Compound & Symmetry & Case & Theory & Remark & Result \\
\hline
NaWF₆ & P1̄ & - & ML-r2SCAN+U & - & hole effective mass 24.7 m_e \\
HgIn₄Sb₄Te & R3m & - & an ML model of a calculation of effective masses (r2SCAN on HSE06's structure, without spin-orbit coupling) & - & direction-averaged hole mass 0.33 m_e \\
RbYSe₂ & R3̄m & - & ML-r2SCAN+rVV10 & - & bulk modulus K 41.1 GPa \\
BaSnO₃ & Pm3̄m & barium self-interstitial & ML-r2SCAN with HSE06 band edges & further charges may be stable & transition level ε(+/0) measured from the VBM 2.53 eV \\
Co₄PtGa₅ & P4/mmm & - & ML-HSE06 & - & estimated band gap 0.00 eV \\
NaTaO₃/Na₀.₅Ag₀.₅SbO₃ interface, coherently strained to (001)-oriented Ba₀.₅Ca₀.₅TiO₃ & - & - & an ML model of a dielectric-dependent hybrid + spin-orbit coupling & this method failed a lab check & valence band lineup (NaTaO₃ measured from Na₀.₅Ag₀.₅SbO₃) -0.94 eV \\
ZrTiMo₂C₃ & R3̄m & (101̄1) facet & ML-r2SCAN & - & adsorption energy E_ads of H at the r2SCAN level -1.09 eV \\
Al₄GeSe₃S & P1 & - & ML-HSE06 & - & estimated band gap 2.68 eV \\
Na₂TcBr₄I₂ & Pnma & - & ML-r2SCAN+rVV10 & - & hole effective mass 2.35 m_e \\
YIrO₃ & Pnma & - & ML-r2SCAN, quasi-harmonic to first order & - & mean linear thermal expansion coefficient at 300 K from r2SCAN 6.0 ppm/K \\
NiSb(101̄1) (P6₃/mmc) contact to OsSi(110) (P2₁3) & - & - & ML-r2SCAN+rVV10 with HSE06 band edges & this method failed a lab check & Schottky barrier height for electrons 0.77 eV \\
ZrTa2Pd9 & P6/mmm & - & ML-r2SCAN & - & formation energy from the elements -0.51 eV atom⁻¹ \\
Ba₂HoTi₂In₄Ga₄ & I4/mmm & - & ML-r2SCAN, quasi-harmonic to first order & - & mean linear thermal expansion coefficient at 300 K from r2SCAN 14.8 ppm/K \\
amorphous Hf67Nb25P8 oxide & - & - & ML-r2SCAN+rVV10 & a learned potential made the glass & Young's modulus E 115 GPa \\
a-Ho₀.₇Hf₀.₃O₁.₆₅ on a single-layer MoSe₂ substrate & - & - & ML-r2SCAN with hybrid band edges & a learned potential made the glass; this method failed a lab check; 4f levels left out & conduction band lineup (Ho₀.₇Hf₀.₃O₁.₆₅ measured from MoSe₂) 2.83 eV \\
CdZnTeSe & Cc & - & ML-r2SCAN & - & hole effective mass 0.52 m_e \\